According to ML-GW (G₀W₀@r2SCAN), NaHg₂AlS₄ (space group I4̄) has a predicted direct band gap with SOC of 2.51 eV. According to ML-DFT-HSE06, Na₃TaTe₂S₂ (space group Fmm2) has a predicted direct band gap with SOC of 2.06 eV. According to ML-DFT-HSE06, Fr2Na2HgP2 (space group R-3m) has a predicted direct band gap with SOC of 1.45 eV. At the ML-r2SCAN+rVV10 level, RbTlGeSe₃ (space group C2/m) shows a predicted direct band gap with SOC of 1.62 eV. At the ML-DFT-HSE06 level, TlInSeO₆ (space group P312) shows a predicted direct band gap with SOC of 1.61 eV. At the ML-DFT-HSE06 level, C₁₂H₃₀IRbN₆O₆ (space group R3̄) shows a predicted direct band gap with SOC of 4.93 eV. At the ML-DFT-r2SCAN level, BaPt₂S₃ (space group P4₁2₁2) shows a predicted direct band gap with SOC of 1.43 eV. At the ML-r2SCAN+rVV10 level, CsTlCaCl6 (space group P312) shows a predicted direct band gap with SOC of 2.99 eV. At the ML-DFT-HSE06 level, Sr₃AlBi₃ (space group Cmce) shows a predicted direct band gap with SOC of 0.34 eV. At the ML-DFT-HSE06 level, AcHO (space group P-6m2) shows a predicted direct band gap with SOC of 4.44 eV. At the ML-r2SCAN+rVV10 level, InGa4Se3S (space group Pbca) shows a predicted direct band gap with SOC of 1.55 eV. According to ML-r2SCAN+rVV10, CdAt (space group P3̄m1) has a predicted direct band gap with SOC of 0.85 eV. According to ML-GW (G₀W₀@r2SCAN), pyrochlore Ca₂Nb₂O₇ has a predicted direct band gap with SOC of 3.28 eV. At the ML-r2SCAN+rVV10 level, Ba₂Mg₂N₃ (space group C2/m) shows a predicted direct band gap with SOC of 0.56 eV. At the ML-DFT-HSE06 level, YNTeSe₃ (space group P1̄) shows a predicted direct band gap with SOC of 1.20 eV. According to ML-DFT-r2SCAN, KCaHfF₇ (space group Cmcm) has a predicted direct band gap with SOC of 7.62 eV.